Properties predicted by machine learning

ML-r2SCAN+rVV10 run on GaVO4H2 (space group P4_2/m, no. 84), (100) face finished: VBM depth below vacuum = 4.18 eV